# Approximate values from a learned model

Task: estimate the ML-r2SCAN result for glassy tungsten-germanium (12 at.% W and 88 at.% Ge, 2.326 g/cc) (remark: a learned potential made the glass).
Answer: static dielectric constant 23

Task: estimate the ML-PBEsol result for trigonal MnCr2VTe6 (10-10) (No. 163).
Answer: vacuum work function 5.0 eV

Q: What does ML-r2SCAN give for triclinic Na16Sc9Nb3As4S32 (No. 2)?
A: The static dielectric constant is 17.

Task: estimate the ML-r2SCAN+rVV10 result for monoclinic RbCa4InTe3S3 (No. 15).
Answer: effective mass of a hole (m*_h) 0.9 m_e